Rough figures, taken from calculations and perturbed at random

C-type yttrium sesquioxide, silicon incorporated on the yttrium sublattice complexed with an yttrium vacancy defect / approximate HSE06 (remark: Si_Y–v_Y(+2) can rearrange into a lower defect; the host may rearrange around Si_Y–v_Y(+2); a lower state of Si_Y–v_Y(+2) may be missing; the host may rearrange around Si_Y–v_Y(+1)) / (2+/+) defect level above the top of the valence band 1.39 eV
beta-gallium sesquioxide [C2/m, monoclinic], carbon incorporated on the oxygen sublattice complexed with the lithium interstitial / approximate HSE06 / binding energy (n-type limit, EF = Ec, positive if bound) 1.09 eV